Estimated by a model fitted to DFT

{"formula": "monoclinic HfO2", "case": "P_O-Co_i complex", "xc": "ML-HSE06", "binding energy of the pair in charge state +1 [eV]": 1.27}